These calculated values have been blurred a little, so none is exact

- ZrO2 (P21/c), vanadium migration by the interstitial mechanism, monoclinic, charge +5: approximate hybrid DFT (HSE06) migration energy (E_m) parallel to [1 0 1] 2.52 eV
- HfO2 (P21/c), Ta migration by the interstitial mechanism, monoclinic, charge +2, unpaired electrons: 1: approximate DFT (r2SCAN) migration energy (E_m) parallel to [1 0 1] 2.98 eV